Estimated by a model fitted to DFT

ML-HSE06 predicts that a nearest-neighbor pair of substitutional tellurium on the carbon sublattice and boron substituting for carbon in diamond has an energy released by the reaction B_C(-1) + Te_C(+2) → B_C–Te_C(+1) of 2.92 eV. ML-HSE06 gives Al on Zn's site next to La on Zn's site in wurtzite ZnO a binding energy of the neutral pair of -0.38 eV. estimated HSE06 gives the 0 state of the Mg interstitial in silicon a hopping barrier for long-range diffusion of 1.35 eV. ML-estimated HSE06 predicts that the Si_Ti-Zr_Ti pair in tetragonal SrTiO3 has a fixed-charge binding energy (q = 0) of -0.13 eV. ML-predicted HSE06 predicts that the 1NN complex of the N-on-O substitution with substitutional Cu on the Hf site in monoclinic HfO2 (remark: shallow levels aren't counted) has a E_C − ε(-2/-3) of 2.74 eV. ML-estimated HSE06 predicts that a complex of a C_La substitution and a vacant O site in hexagonal La2O3 (remark: shallow levels aren't counted) has a thermodynamic -1/-2 level above the valence band of 3.81 eV. estimated HSE06 predicts that an Al_Si substitution paired with a Cu_C substitution in 4H-SiC has a binding energy (positive if they attract) (Al_Si(-1) + Cu_C(-1) → Al_Si–Cu_C(-2)) of -0.09 eV. ML-predicted HSE06 gives manganese replacing an aluminum atom next to an extra, interstitial sodium atom in theta-Al2O3 (remark: shallow levels aren't counted) an energy of the +1/0 transition above the valence band top of 2.58 eV. ML-HSE06 predicts that Cl on Te's site next to Y on Zn's site in zinc-blende ZnTe has a fixed-charge binding energy for Cl_Te(-1) + Y_Zn(+1) → Cl_Te–Y_Zn(0) of 1.04 eV. ML-estimated r2SCAN predicts that Cd migration by the vacancy mechanism in AlAs (F-43m) (zinc-blende, on Al's site, paired with a vacancy of Al, charge -4) has a diffusion barrier of 1.99 eV. ML-DFT-HSE06 gives interstitial vanadium diffusion in SiGe (F4̄3m, cubic) (ordered zinc-blende, q=+2) a migration barrier of 1.49 eV. surrogate r2SCAN predicts that Al atom at an interstitial site carrying total charge -1 in HfSiO4 (zircon-type) has a diffusion barrier of 1.1 eV. surrogate HSE06 predicts that Sc at a Ca site paired with Y at a Ca site in fluorite CaF2 (remark: shallow levels aren't counted) has a thermodynamic charge transition level (+2/+1) from the valence band of 7.61 eV. ML-estimated HSE06 predicts that Nb on Ce's site next to interstitial Li in ceria (CeO2) (Fm-3m) has a binding energy (Fermi level at mid-gap) of 0.31 eV. estimated HSE06 predicts that a complex of N substituting for O and Re on the In sublattice at nearest-neighbour separation in bixbyite In2O3 has a binding energy for N_O(+2) + Re_In(+3) → N_O–Re_In(+5) of -0.39 eV. estimated HSE06 gives interstitial H next to interstitial N in quartz-type GeO2 a binding energy of the neutral pair of 4.37 eV. estimated HSE06 predicts that Cu migration by the interstitial mechanism in YF3 (Pnma) (orthorhombic, charge +2) has a kinetic barrier to long-range diffusion of 1.6 eV. ML-predicted HSE06 gives Y substituting for Zn adjacent to Mg occupying one Zn site in InGaZnO4 (P2/m) (an ordered alloy) an equilibrium binding energy at the conduction band's bottom of 0.05 eV. ML-predicted r2SCAN predicts that Ti-site K with an adjacent Ti vacancy in TiC (Fm-3m) (rock-salt) has a migration enthalpy of 4.74 eV. estimated r2SCAN predicts that the Cd_Ga-V_Ga pair in charge state -4 in wurtzite GaN has a kinetic barrier to long-range diffusion of 2.2 eV. ML-predicted HSE06 gives the Ti-on-Sn substitution next to P substituting for O in α-SnO (P4/nmm) a complex binding energy with E_F at mid-gap of 0.07 eV. estimated HSE06 gives the nearest-neighbour configuration of one Fe atom in place of a host Ga atom and the Hf-on-Ga substitution in beta-Ga2O3 (C2/m) a binding energy with pair and constituents neutral of 1 eV. surrogate r2SCAN gives Ga(i) [0] in Si2N2O (orthorhombic) a hopping barrier for long-range diffusion of 0.7 eV. ML-estimated HSE06 gives Mg at a site normally held by Ti directly beside Te substituting for O in anatase TiO2 a pair binding energy (Mg_Ti(0) + Te_O(+6) → Mg_Ti–Te_O(+6)) of 2.5 eV.